Estimates from a network trained on simulations.

With ML-r²SCAN, we obtain for orthorhombic La$_{2}$Ag$_{3}$Ga [Pmm2] a resistivity times mean free path of 18.9 ×10⁻¹⁶ Ω m².
With ML-r²SCAN, we obtain for tetragonal LiZn$_{4}$Cu$_{2}$Pt$_{2}$Rh$_{7}$ [P4/mmm] a resistivity times mean free path of 9.3 ×10⁻¹⁶ Ω m².